About these data: all values are estimated by a machine-learned model of the named method and are neither calculated nor measured. Some random noise has been added.

In ML-predicted HSE06, the pair stabilization energy (energy saved by combining two neutral defects into a neutral complex) associated with a defect pair in SiGe (F-43m) with a single Br atom replacing Ge next to an extra Fe atom between lattice sites is 2.31 eV.
The ML-predicted r2SCAN+rVV10 result for the relaxed work of separation (cost per unit area of detaching the film, with the impurity on the more favourable face) of In(101) on aluminium diboride-type MgB2(10-11) with 1.0e15 F atoms per square centimetre between them (remark: this method has passed no lab check, and failed one on pairs that react) is about 0.3 J/m2.
Entry for the nearest-neighbour pair of Sr at a site normally held by Ga and S substituting for As in In0.5Ga0.5As, with In and Ga in alternate (001) planes (the real alloy is mostly random) (remark: all defects neutral): ML-predicted HSE06 pairwise binding energy = 1.8 eV.
For substitutional O on the Si site immediately neighbouring substitutional Li on the Ge site in SiGe, the ML-predicted HSE06 pair stabilization energy (energy saved by combining two neutral defects into a neutral complex) is 3.2 eV.
Entry for Al3Sc(111) deposited over B at an areal density of 10.5 nm^-2 on rock salt-type ZrC(001) (remark: this method has passed no lab check, and failed one on pairs that react): ML-predicted r2SCAN+rVV10 relaxed work of adhesion = about 2.82 J/m².
Method: ML-predicted r2SCAN+rVV10; property: work of separation (relaxed separated slabs minus the joined interface, per unit area, with the impurity on its preferred side); structure: Bi(0001) on BaO-ended BaTiO3(001) (cubic perovskite structure) with 9.9 atoms of F per square nanometre between them (remark: this method failed a lab check: a work of adhesion's change between two substrates); value: 1.0 J/m².
For the Ti_i defect at an interface site in the RhSi (FeSi type)/Ge(001) stack (remark: an idealized interface), we find the ML-predicted r2SCAN segregation energy (dopant energy at the best interface site minus that inside the semiconductor) to be about -2.5 eV.
ML-predicted HSE06 total vacancy-dopant binding energy for a complex of one vacancy and one Sb and two Sn on adjoining lattice sites in Ge (Fd-3m) (remark: all defects neutral): 2.7 eV.
Here the defect binding energy (pair and separate parts all uncharged, positive means bound) for the 1NN complex of a single Mn interstitial with C at an interstitial site in MoS2 (P63/mmc) is given by ML-predicted HSE06 as 0.8 eV.
ML-predicted HSE06 puts the pair dissociation energy (energy needed to split the neutral pair into isolated neutral defects) for In on a host lattice site with substitutional C as its nearest neighbour in silicon at 1.0 eV.
Property: work of separation (relaxed, with the impurity staying on whichever surface gives the lower energy); system: the CuAu(101)/anti-CdI2-type Nb2C(01-11) junction incorporating B at 1/4 monolayer coverage (remark: this method has passed no lab check, and failed one on pairs that react); ML-predicted r2SCAN+rVV10 value: about 3.6 J/m2.
